Machine-learning estimates, not calculations

LaRu2 (111) on a TeO3 (01-12) substrate by ML-estimated r2SCAN+rVV10 (remark: this method failed a lab check: work of separation) -> ideal work of separation (W_sep) 4.88 J/m^2
TaGe2 (0001) on a Cs (111) substrate by ML-estimated r2SCAN+rVV10 -> ideal work of separation (W_sep) 0.81 J/m^2
Pm-3n Mo3Ge(111) on Pm-3m YPt3(111) by ML-estimated r2SCAN+rVV10 -> ideal work of separation (W_sep) 3.71 J/m^2
6H SiC(0001)B on P63mc GaN(10-10) by ML-estimated r2SCAN+rVV10 -> ideal work of separation (W_sep) 3.07 J/m^2
WS2 (0001) on a HfSiO4 (101) substrate by ML-estimated r2SCAN+rVV10 -> ideal work of separation (W_sep) 0.48 J/m^2
monoclinic MoTe2 (001) on an YNi2 (100) substrate by ML-estimated r2SCAN+rVV10 -> ideal work of separation (W_sep) 1.52 J/m^2
TiSi-terminated Ti5Si3 (0001) with a Co (0001) overlayer by ML-estimated r2SCAN+rVV10 (remark: this method has passed no lab check, and failed one on pairs that react) -> separation work 4.11 J/m^2
KErTe2 (10-14) on a Si2N2O (010) substrate by ML-estimated r2SCAN+rVV10 -> ideal work of separation (W_sep) 1.59 J/m^2
I4/mcm Co2B(101) on P63/mmc Ru(0001) by ML-estimated r2SCAN+rVV10 -> ideal work of separation (W_sep) 4.9 J/m^2
I4/mmm Pt2Si(112) on Pm-3m LaSn3(110) by ML-estimated r2SCAN+rVV10 -> ideal work of separation (W_sep) 2.27 J/m^2
Pm-3m YMg(110) on P42/nmc Nb4O5(100) by ML-estimated r2SCAN+rVV10 -> ideal work of separation (W_sep) 2.88 J/m^2
TmMg (100) on a NiGe (011) substrate by ML-estimated r2SCAN+rVV10 -> ideal work of separation (W_sep) 3.27 J/m^2
Ca (100) on a Ni2In3 (0001) substrate by ML-estimated r2SCAN+rVV10 -> ideal work of separation (W_sep) 2.06 J/m^2
LiTaO3 (10−10) with a La (111) overlayer by ML-estimated r2SCAN+rVV10 (remark: this method failed a lab check: a work of adhesion's change between two substrates) -> separation work 1.68 J/m^2
Im-3m Li(111) on P63/mmc Sr(10-10) by ML-estimated r2SCAN+rVV10 -> ideal work of separation (W_sep) 0.88 J/m^2
Ag2SiO3 (011) on a NaI (110) substrate by ML-estimated r2SCAN+rVV10 -> ideal work of separation (W_sep) 1.1 J/m^2